hexagonal V4ZnNb2As [P-6m2] by ML-r2SCAN → mean sound speed 3.28 km/s
monoclinic Sr2Pd3Au2 [C2/m] by ML-r2SCAN → mean sound speed 1.91 km/s
tetragonal La2Cu7B8 [P42/m] by ML-r2SCAN → mean sound speed 4.10 km/s
tetragonal Mn3Al [P4/mmm] by ML-r2SCAN → mean sound speed 3.74 km/s
monoclinic Y3Ru2Zn4 [C2/m] by ML-r2SCAN → mean sound speed 2.35 km/s
ScRhAlGa [Pmmm] by ML-r2SCAN → mean sound speed 3.23 km/s
V5Ag4Fe [P4/mmm] by ML-r2SCAN → mean sound speed 2.69 km/s
orthorhombic Y3NS3 [Pnma] by ML-r2SCAN → mean sound speed 3.35 km/s
cubic CoRhZnTi [F-43m] by ML-r2SCAN → mean sound speed 3.29 km/s
orthorhombic CaPt2Ga [Pmmn] by ML-r2SCAN → mean sound speed 1.88 km/s
rhombohedral Ni2VGa2Sb2 [R-3m] by ML-r2SCAN → mean sound speed 2.61 km/s
orthorhombic SrLaO2I [Cmcm] by ML-r2SCAN+U → mean sound speed 2.16 km/s
trigonal Zn5Bi12As2O28 [P-3] by ML-r2SCAN → mean sound speed 2.08 km/s
Sr6ScY(BO3)6 [R-3] by ML-r2SCAN → mean sound speed 3.70 km/s
orthorhombic Mg2Cu6Ni3Ir3 [Pnnm] by ML-r2SCAN → mean sound speed 2.83 km/s
monoclinic Ta8TiSi12Mo3 [C2/m] by ML-r2SCAN → mean sound speed 4.07 km/s
tetragonal Sr2Sb2O5N [P4/mmm] by ML-r2SCAN → mean sound speed 4.00 km/s
K2Ca2Si5O13 [P-1] by ML-r2SCAN → mean sound speed 4.11 km/s
La3SbN2 [Pmmn] by ML-r2SCAN → mean sound speed 2.47 km/s
Sr2Cu2CoO7 [P1] by ML-r2SCAN+U → mean sound speed 3.28 km/s
tetragonal YPd8Cr4 [I4/mmm] by ML-r2SCAN → mean sound speed 2.72 km/s
orthorhombic Ce2GaSe [Cmcm] by ML-r2SCAN → mean sound speed 2.57 km/s
BaZrS3 [Pnma] by ML-r2SCAN → mean sound speed 3.21 km/s
tetragonal N5Mg4Zr [P4/mmm] by ML-r2SCAN → mean sound speed 5.51 km/s
monoclinic Nb9In9Te4 [P21/c] by ML-r2SCAN → mean sound speed 2.53 km/s
triclinic OS [P1] by ML-r2SCAN+rVV10 → mean sound speed 2.12 km/s
Zr4P2AsS [P-6m2] by ML-r2SCAN → mean sound speed 4.06 km/s
triclinic NbGe2TePN4 [P-1] by ML-r2SCAN+rVV10 → mean sound speed 2.92 km/s
monoclinic V5Sc2 [C2/m] by ML-r2SCAN → mean sound speed 3.27 km/s
Sc2YGaC [P4/mmm] by ML-r2SCAN → mean sound speed 4.81 km/s
tetragonal Hf3Mn2Ga [P4/mmm] by ML-r2SCAN → mean sound speed 2.89 km/s
Ag2Ga2O3Se [C2] by ML-HSE06+D3 → mean sound speed 1.93 km/s